Predictions of a model fitted to DFT for possibly hypothetical materials (not first-principles results)

## film of Co(0001) on HfO2(001) (tetragonal zirconia structure)
ML-r²SCAN+rVV10 results
remark: this method failed a lab check
contact angle: 119 degrees